Estimates only: a machine-learned model predicted what each named method would give, and no value below is a calculation or measurement. Some random noise has been added.

According to estimated HSE06, the binding energy (energy released when two neutral defects form a neutral pair) for the S_O substitutional defect adjacent to the Mn-on-Ge substitution in rutile GeO2 equals 0.82 eV.
Property: pair binding energy (energy of the isolated neutral defects minus that of the neutral pair); system: the 1NN complex of the vanadium interstitial with Mo on the Si sublattice in 3C-SiC; estimated HSE06 value: about 3.00 eV.
The short answer is that the estimated HSE06 neutral-state binding energy for the nearest-neighbour pair of the As_O substitutional defect and the Nb interstitial in HfO2 (Pca21) is about 4.13 eV.
We report the estimated HSE06 binding energy (neutral pair relative to its separate neutral parts, positive if bound) for the first-neighbour pair formed by the Ca-on-Sc substitution and a single Ru interstitial in Sc2O3 as 4.9 eV.
The estimated HSE06 functional places the association energy (energy released on pairing, with all species neutral) for the Si_La substitutional defect next to an interstitial Ta atom in La2O3 at about 2.2 eV.
Applied to the N vacancy and the Re_B substitutional defect side by side in BN (F-43m) (remark: all defects neutral), estimated HSE06 gives the binding energy as 4.0 eV.
What does estimated HSE06 give for the pair dissociation energy (energy needed to split the neutral pair into isolated neutral defects) of Nb at a site normally held by B in the first coordination shell of the Au_i defect in zinc-blende BAs? 4.2 eV.
According to estimated HSE06, the pair binding energy (energy of the isolated neutral defects minus that of the neutral pair) for substitutional Ti on the W site immediately neighbouring the Na adatom in monolayer WS2 equals 2.4 eV.
Checked the estimated HSE06 pair binding energy (energy of the isolated neutral defects minus that of the neutral pair) for the nearest-neighbour configuration of C at an interstitial site and a single Ti interstitial in TiO2 (P42/mnm) and got 0.3 eV.
For the defect-pair binding energy for an interstitial B atom next to substitutional Ga on the Ca site in fluorite CaF2 (remark: all defects neutral), the estimated HSE06 value is about 3.8 eV.
For the binding energy (cost of moving the two defects far apart, all species neutral) for monolayer MoTe2 in which a single Te vacancy has captured the S adatom, the estimated HSE06 value is 3.85 eV.
For an adsorbed C atom paired with substitutional Sb on the Se site at nearest-neighbour distance in monolayer WSe2, the defect binding energy (pair and separate parts all uncharged, positive means bound) at the estimated HSE06 level of theory is about 1.77 eV.
The estimated HSE06 functional places the pairing energy (isolated neutral defects minus neutral pair, positive if bound) for the 1NN complex of an interstitial Cr atom with a single La atom replacing Ga in wurtzite GaN at about 0.3 eV.
In this work, the neutral binding energy (referenced to the two isolated neutral defects, positive if pairing is favoured) for the Pd_i defect with interstitial Cu as its nearest neighbour in LaAlO3 (R-3c) at the estimated HSE06 level is 0.9 eV.
Estimated HSE06 | the 1NN complex of Nb occupying one Al site with an interstitial Hf atom in AlN (P63mc) | defect binding energy (pair and separate parts all uncharged, positive means bound) | 0.0 eV
Checked the estimated HSE06 association energy (energy released on pairing, with all species neutral) for Si at a site normally held by Ge next to the C-on-O substitution in quartz-type GeO2 and got about -0.5 eV.
Density functional theory with estimated HSE06 puts the neutral binding energy (referenced to the two isolated neutral defects, positive if pairing is favoured) for the first-neighbour pair formed by the Br-on-O substitution and one N atom in place of a host O atom in bixbyite Sc2O3 at about 3.7 eV.
Note on LaAlO3 (R-3c) containing the Ru_La substitutional defect and a single Cl atom replacing O as nearest neighbours: pair binding energy (neutral charge states, negative if unbound) with estimated HSE06 is 2.1 eV.
